1. V<sub>2</sub>InSr<sub>2</sub>TlO<sub>10</sub> in No. 2: ML-r2SCAN meta-GGA effective mass of electrons 1.7 m_0
2. Ga13BiAs7P7 in R3, (41-50) surface: ML-r2SCAN meta-GGA surface energy 0.7 J/m2
3. CuLi in No. 187, (10-12) face: ML-r2SCAN meta-GGA surface energy 0.9 J/m2
4. Zr<sub>2</sub>LaNaO<sub>6</sub> in No. 44, point defect Zr<sub>La</sub>: ML-DD-RSH-CAM (remark: further charges may be stable) (0/-) CTL above the VBM 6.2 eV
5. ScYB<sub>2</sub>N<sub>4</sub> in No. 166: ML-HSE06 hybrid DFT predicted energy gap 3.3 eV
6. W<sub>0.76</sub>Cu<sub>0.18</sub>Hf<sub>0.06</sub> metallic glass: ML-r2SCAN meta-GGA (remark: a learned potential made the glass) density 16.6 g/cm3
7. HfCa<sub>2</sub>O<sub>4</sub> in No. 55, point defect Li<sub>Ca</sub>: ML-r²SCAN with HSE06 band edges (remark: further charges may be stable) (0/-) CTL above the VBM 1.0 eV
8. Ag<sub>2</sub>ZrC in No. 166: ML-r2SCAN meta-GGA formation enthalpy -0.3 eV per atom
9. Ni3PtSi4 in Pmm2: ML-r2SCAN meta-GGA G 81 GPa
10. Ba3In4Si4 in Immm, (100) surface: ML-r2SCAN meta-GGA surface energy 0.6 J/m2
11. Al2Ga2Co3Sb7Te3 in C2/c: ML-r2SCAN meta-GGA G 48 GPa
12. Ca5Si3 on Ge(111): ML-r²SCAN with HSE06 band edges (remark: this method failed a lab check) barrier height Φ<sub>Bn</sub> 0.6 eV